monoclinic Ag₂Sr₂Se₃ (silver strontium selenide) (space group P2₁/c) by ML-r2SCAN+rVV10 → E_form -1.4 eV per atom
triclinic (C₄F₆O₆)(C₄F₄N₂) (space group P1) by ML-r2SCAN+rVV10 → effective mass of electrons 6 m_0
orthorhombic Mn₃Bi intermetallic (space group Pmmn), neutral V_Bi, μ_Bi at the Bi-rich limit by ML-DFT (r2SCAN) → E_f 1.3 eV
CuAu(101) on LiCl(001) (rock salt structure) by ML-r2SCAN+rVV10 (remark: this method failed a lab check) → work of separation (WoS) 0.4 J/m²